Estimates from a network trained on simulations (not calculations):

Nd₅Dy₅SnGeRh₁₂ (P4̄3n)
functional: ML-r2SCAN
ε′(633 nm): -0.5

AlAu₅Fe₄ (P4/mmm)
functional: ML-r2SCAN
ε′(633 nm): -7.8

AlGa₂PdCa (Imm2)
functional: ML-r2SCAN
ε′(633 nm): -8.8

Ga₂Pd₂Mg (C2/c)
functional: ML-r2SCAN
ε′(633 nm): -7.4